Values estimated by a neural network for materials that may not exist

[ML-r2SCAN+rVV10] amorphous tantalum niobium gallium zirconium oxide (Ta0.6Nb0.2Ga0.14Zr0.06O2.33) (remark: a learned potential made the glass): mean bond length = 1.961 Å